Q: What does ML-r2SCAN meta-GGA give for Sn5AlCa (#166)?
A: The Im(ε) at 633 nm is 28.6.